Calculated results with some random noise added

Calculations on the N_{O}-Vac_{O} complex in A-type La2O3 with approximate HSE06 hybrid DFT (remark: a level of N_O–v_O may be missing) yield a transition level ε(2+/+) measured from the VBM of 2.27 eV.

Calculations on the N_{O}-H_{i} complex in HfO2 (No. 29) with approximate HSE06 hybrid DFT (remark: the host may rearrange around N_O–H_i(+6); N_O–H_i(+6) may not be converged) yield a transition level ε(6+/4+) measured from the VBM of 0.69 eV.